At the ML-GW (G0W0@r2SCAN) level, CrGeO3 (R3m) shows a predicted band gap of 3.7 eV.
According to ML-HSE06, HfTa2TiGa2N8 (P-1) has a predicted band gap of 1.7 eV.
According to ML-HSE06, RbHgTe6Mo2I2 (P-6m2) has a predicted band gap of 1.0 eV.
According to ML-HSE06, lanthanum palladium fluoride (LaPd2F11) (R-3m) has a predicted band gap of 3.9 eV.
According to ML-HSE06, yttrium silver beryllium arsenide (YAgBeAs2) (P3m1) has a predicted band gap of 0.8 eV.
According to ML-HSE06, KAu4Ga4 (P42/nmc) has a predicted band gap of 0.0 eV.
According to ML-HSE06, cobalt platinum selenide (CoPtSe3) (P4/mnc) has a predicted band gap of 0.0 eV.
At the ML-HSE06 level, antiperovskite Na3OBr shows a predicted band gap of 3.4 eV.
At the ML-GW (G0W0@r2SCAN) level, CoMo(BO3)2 (Pnma) shows a predicted band gap of 2.3 eV.
According to ML-HSE06, C7H18N2O6 (P21) has a predicted band gap of 6.5 eV.
According to ML-HSE06, HoWO4Cl (C2/m) (remark: 4f levels left out) has a predicted band gap of 4.5 eV.
At the ML-HSE06 level, LiB6C (Immm) shows a predicted band gap of 2.9 eV.
According to ML-HSE06, copper indium tantalum sulfide (CuInTa2S4) (P3m1) has a predicted band gap of 0.0 eV.
According to ML-HSE06+D3, CdAlAsTe (R3m) has a predicted band gap of 1.4 eV.
According to ML-HSE06, MgInAlS4 (P4122) has a predicted band gap of 2.8 eV.
According to ML-GW (G0W0@r2SCAN), Li2CaHf2MgNb2O12 (P-1) has a predicted band gap of 5.5 eV.
According to ML-HSE06, magnesium niobium vanadium oxide (Mg16Nb31VO96) (P1) has a predicted band gap of 4.3 eV.
According to ML-HSE06, copper iridium oxide (CuIr2O6) (I-4) has a predicted band gap of 0.0 eV.
According to ML-HSE06, calcium aluminum nitride (CaAl2N2) (P63/mmc) has a predicted band gap of 1.8 eV.
According to ML-HSE06, Y8Hf6Ge3Bi6Sb6O48 (P-1) has a predicted band gap of 3.2 eV.
According to ML-HSE06, thallium cobalt chloride (Tl3CoCl5) (I4/mcm) has a predicted band gap of 3.7 eV.
At the ML-HSE06 level, YScGaSbO7 (Ima2) shows a predicted band gap of 4.7 eV.
At the ML-HSE06 level, Rb2La3Eu3TlBr18 (P-1) shows a predicted band gap of 1.7 eV.
According to ML-HSE06, Chevrel phase MgMo6S8 has a predicted band gap of 0.0 eV.